Estimates, from a fitted model

# ML-estimated ΔH_f [eV per atom]; ML-estimated Debye temperature [K]; ML-estimated melting point [K]; ML-estimated compression modulus [GPa]
AuO2: 0.06, 257, 899, 77
InSi: 0.08, 259, 693, 59
CaFe2Mo3O9: -2.11, 495, 1556, 163
Mn3Ti: -0.23, 439, 1566, 121
La2Cu3Si2O10: -2.59, 448, 1742, 119
Y7Te3S3N3: -2.02, 273, 1911, 69
Mo3Au: 0.08, 310, 1890, 249
Ca5Ni2: -0.11, 246, 825, 28.4
Rb3TlS2: -1.02, 135, 897, 17.2
K2SnS3O12: -1.82, 317, 929, 25.4
Sr4Sb3: -1.15, 194, 1719, 37.9
HfAg: -0.13, 259, 1689, 125
Ga1.31Fe0.69O3: -2.04, 586, 1745, 200
Zn4TiMg3O9: -2.51, 536, 1841, 140
Bi1.94Tl0.06Te3: -0.17, 159, 854, 34.5
CuNbO5H3 [P-1]: -1.65, 409, 1008, 54
SmZn4: -0.37, 307, 1210, 75
AlGaNb: -0.41, 461, 1708, 137
Eu3Si4 [P4_2/mnm]: -0.67, 292, 1458, 59
Cs4NiTe2I14: -0.78, 102, 721, 12.9
MnHO4: -0.99, 280, 423, 17.8
VH6C2SN3O4 [Cc]: -0.77, 307, 527, 19.5
BCoO4Sn: -1.96, 446, 1380, 107
Eu2V2Te3O14: -2.22, 322, 1230, 74
NaNbBr6: -1.20, 131, 628, 11.9
BiTe2: -0.11, 156, 845, 34.0
HoBrO [P4/nmm]: -3.29, 236, 1680, 47.4
Bi2PtO5: -1.03, 263, 1405, 94
TaAl0.85Cu1.15: -0.25, 371, 1688, 178
Fe4CO4: -1.31, 451, 1442, 144
Mo2Se3: -0.63, 240, 1378, 64
Co3Cu6W2S3O21: -1.41, 317, 1031, 65